Values estimated by a neural network for possibly hypothetical materials (not first-principles results).

Q: What does ML-HSE06 give for As4CaLi8Zn (R-3m)?
A: The estimated E_g (direct) is 1.82 eV.

Q: What does ML-r2SCAN+U give for MgFe3O6 (R3)?
A: The estimated E_g (direct) is 0.95 eV.

Task: estimate the ML-HSE06 result for BaF12Sn3 (C2).
Answer: estimated E_g (direct) 4.96 eV

Task: estimate the ML-r2SCAN+rVV10 result for LaO6SnV (P-1).
Answer: estimated E_g (direct) 2.75 eV

Q: What does ML-r2SCAN+U give for Cu2MgO12Pt2Ta2 (Pnnn)?
A: The estimated E_g (direct) is 1.36 eV.

Q: What does ML-HSE06 give for AuNdSe2SrTe (Cmcm) (remark: 4f levels left out)?
A: The estimated E_g (direct) is 1.62 eV.

Task: estimate the ML-HSE06 result for erbium stannate (Fd-3m) (remark: 4f levels left out).
Answer: estimated E_g (direct) 4.56 eV

Task: estimate the ML-rev-vdW-DF2 result for AsISe (Pnma).
Answer: estimated E_g (direct) 0.99 eV

Q: What does ML-r2SCAN give for La2MgO6Pt (P21/c)?
A: The estimated E_g (direct) is 2.64 eV.

Q: What does ML-HSE06 give for PdCuNiO4 (I-4)?
A: The estimated E_g (direct) is 1.65 eV.

Task: estimate the ML-r2SCAN result for NaAgTe3 (P-1).
Answer: estimated E_g (direct) 0.62 eV

Q: What does ML-HSE06 give for AgMn2O12V3 (P-1)?
A: The estimated E_g (direct) is 2.28 eV.

Task: estimate the ML-GW (G0W0 from r2SCAN) result for OSeW (P-6m2).
Answer: estimated E_g (direct) 1.50 eV

Task: estimate the ML-HSE06 result for Ge8H10ClN3O (P-1).
Answer: estimated E_g (direct) 3.02 eV

Task: estimate the ML-HSE06 result for AlAsBeSe (R3m).
Answer: estimated E_g (direct) 3.14 eV

Task: estimate the ML-HSE06 result for Cl6Fr2KSc (Fm-3m).
Answer: estimated E_g (direct) 5.80 eV

Task: estimate the ML-r2SCAN result for HfPdSi (F-43m).
Answer: estimated E_g (direct) 1.60 eV

Task: estimate the ML-HSE06 result for Li2NiO6Zr2 (R-3).
Answer: estimated E_g (direct) 5.31 eV

Task: estimate the ML-r2SCAN+U result for F11MnNaZr2 (C2/m).
Answer: estimated E_g (direct) 4.61 eV

Task: estimate the ML-r2SCAN result for Cl9FeTl2 (C2221).
Answer: estimated E_g (direct) 1.57 eV

Task: estimate the ML-HSE06 result for Ba3O9Sn2Zr (P-3m1).
Answer: estimated E_g (direct) 4.57 eV

Task: estimate the ML-r2SCAN result for Cl2CsF8Li (C2/m).
Answer: estimated E_g (direct) 3.85 eV

Task: estimate the ML-HSE06 result for Al4La2O16PdTl (P1).
Answer: estimated E_g (direct) 1.43 eV

Q: What does ML-HSE06 give for Ag2Li4Nb3Rb3S12 (P-1)?
A: The estimated E_g (direct) is 2.83 eV.

Task: estimate the ML-r2SCAN+U+rVV10 result for Sr2VBr6 (R-3).
Answer: estimated E_g (direct) 3.35 eV

Task: estimate the ML-r2SCAN result for Au3GdO6 (C2/c).
Answer: estimated E_g (direct) 1.58 eV

Q: What does ML-HSE06 give for cesium tetrabromozincate (Pnma)?
A: The estimated E_g (direct) is 5.14 eV.

Task: estimate the ML-HSE06 result for AsO9Sb3 (Cc).
Answer: estimated E_g (direct) 3.21 eV

Task: estimate the ML-HSE06 result for boron sulfide (I-42d).
Answer: estimated E_g (direct) 3.26 eV

Task: estimate the ML-HSE06 result for Cr2HfO8 (C2/m).
Answer: estimated E_g (direct) 3.49 eV

Task: estimate the ML-HSE06 result for AsK10S16SbW2 (I-4).
Answer: estimated E_g (direct) 2.29 eV

Q: What does ML-HSE06 give for Cl2In2PbSb2 (C2/m)?
A: The estimated E_g (direct) is 1.03 eV.